Crystal	Theory	Free energy of segregation to grain boundaries [eV]
P-doped Cu at 550 K	ML-r²SCAN	-0.87
Se-doped Cu at 500 K	ML-r²SCAN	-0.83